Li$_3$NbS$_4$ [No. 215], (100) surface plane / ML-r2SCAN+rVV10 / VBM depth below vacuum 5.33 eV
ML SnS$_2$ supported on In(001) / ML-r2SCAN+rVV10 / unrelaxed interfacial cleavage energy 0.86 J m⁻²
Y$_2$PbSnGe$_2$ [No. 59] / ML-DFT-r2SCAN / bare plasma frequency ω$_{pl}$ 4.42 eV
WSi$_2$ in contact with F-terminated diamond(110) / ML-r2SCAN with HSE06 band edges (remark: this method failed a lab check) / electron Schottky barrier 1.35 eV
BaAl$_4$Ga$_8$O$_{19}$ [No. 194], calculated at 300 K / ML-DFT-r2SCAN / k$_L$ (no isotope scattering) 6.8 W m-1 K-1
ZnHfCl6 [P-31c], (10-11) surface / an ML model of the study of adsorption in HSE06+D4 (starting from r2SCAN+rVV10's structures) / energy of adsorption of CO from the D4-corrected HSE06 hybrid functional -0.39 eV
non-crystalline aluminum lanthanum oxynitride (Al$_{0.71}$La$_{0.29}$O$_{0.673}$N$_{0.551}$) / ML-r2SCAN+rVV10 (remark: a learned potential made the glass) / formation energy -2.46 eV/atom
non-crystalline La$_{0.61}$Ta$_{0.34}$Te$_{0.05}$O$_{1.86}$ / ML-r2SCAN+rVV10 (remark: a learned potential made the glass) / density 6.93 g/cm³
Ti$_2$S(AsS$_4$) [No. 25] / ML-DFT-r2SCAN / formation energy per atom -1.07 eV/atom
LuNbB$_4$ [No. 55], (211) surface plane / ML-DFT-r2SCAN / surface energy γ 2.49 J m⁻²
cubic BaTe(100)/tetragonal AlInAs$_2$(100) [zincblende (110)] interface / ML-r2SCAN+rVV10 with HSE06 band edges / valence band offset E$_v$(BaTe) − E$_v$(AlInAs$_2$) -0.39 eV
non-crystalline Sn$_{0.54}$Ga$_{0.24}$W$_{0.22}$O$_{2.1}$ / ML-r2SCAN+rVV10 (remark: a learned potential made the glass) / elastic modulus 99 GPa
Nb$_6$C$_5$ in contact with ZnTe(110) / ML-DFT-r2SCAN / interface energy E$_{int}$ 1.36 J m⁻²
orthorhombic CaSc$_2$O$_4$(100)/monoclinic ScAl$_3$N$_4$(010) [wurtzite (11-20)] interface / ML-r2SCAN+rVV10 with HSE06 band edges / valence band offset E$_v$(CaSc$_2$O$_4$) − E$_v$(ScAl$_3$N$_4$) -0.72 eV
CrRhSb2 [P-3m1], (01-13) surface / ML-DFT-r2SCAN / workfunction 4.55 eV
interface of AlAs$_{1-x}$Sb$_x$ (x = 0.1875) with In$_{0.3125}$Ga$_{0.6875}$As$_{0.8125}$P$_{0.1875}$ on InP(001) / ML-HSE06 + spin-orbit coupling (remark: this method failed a lab check) / conduction band offset E$_c$(In$_{0.3125}$Ga$_{0.6875}$As$_{0.8125}$P$_{0.1875}$) − E$_c$(AlAs$_{0.8125}$Sb$_{0.1875}$) -0.53 eV